Estimates from a network trained on simulations for materials that may not exist (not calculations)

TiHf8ScN12 (P-1), (1 0 -2)-oriented surface
functional: ML-r2SCAN meta-GGA
surface energy γ: 1.51 J m⁻²

AlAs0.125Sb0.875/AlAs0.5Sb0.5 heterostructure on a (001) GaSb substrate
functional: ML-HSE06+SOC
remark: this method failed a lab check
valence-band edge of the first layer above that of the second layer: 0.11 eV

NbN(10-10) (P-6m2)/CuInSe2(110) (I-42d) junction
functional: ML-r2SCAN+rVV10
remark: this method failed a lab check
ideal work of separation: 0.54 J m⁻²

MgCs2O2 (C2)
functional: ML-r2SCAN meta-GGA
hole effective mass m_h*: 5.8 mₑ

In0.625Al0.375As0.75P0.25/In0.75Al0.25P on InP(001)
functional: ML-HSE06+SOC
remark: this method failed a lab check
conduction-band edge of the second layer above that of the first layer: 0.18 eV

largely disordered NiTa deposited on a-Al2O3
functional: ML-r2SCAN meta-GGA
remark: a learned potential made the glass; this method failed a lab check
effective work function: 4.00 eV

a-Al–Ta–Si–O (24.2 at.% Al, 7.2 at.% Ta, 4.7 at.% Si and 63.8 at.% O)
functional: an ML model of a learned potential
density ρ: 4.05 g/cm³

Sc2Ir3Si4 (C2/c)
functional: ML-HSE06 hybrid DFT
predicted VBM–CBM gap: 0.00 eV

Y2LaGe4 (Immm), (0 0 1)-oriented surface
functional: ML-RPBE
E_ad of O using RPBE: -1.34 eV

TiPt8 contact on Si(111), with segregated Mg
functional: ML-r2SCAN with HSE06 band edges
remark: this method failed a lab check
electron barrier height: 0.68 eV

film of Ni(111) on Ti-terminated Ti2SnC(0001)
functional: ML-r2SCAN+rVV10
remark: this method failed a lab check
ideal work of separation: 5.26 J m⁻²

Ti2Y2O5Se2 (I4/mmm)
functional: ML-HSE06 hybrid DFT
electronic dielectric constant: 5.99

NaLuS2(0001) (R-3m)/CaNb2O6(100) (Pbcn) junction
functional: ML-r2SCAN+rVV10
remark: this method failed a lab check
ideal work of separation: 1.67 J m⁻²

CrCs2P3O10 (P21/c)
functional: ML-r2SCAN+U and HSE06
ε_s: 6.39

Sr6In3Ge2Pd14Au6 (C2/c)
functional: ML-r2SCAN meta-GGA
bulk modulus B: 93 GPa

RuO2(110) (P42/mnm)/TiGe2(111) (Fddd) junction
functional: ML-r2SCAN+rVV10
remark: this method failed a lab check
ideal work of separation: 2.12 J m⁻²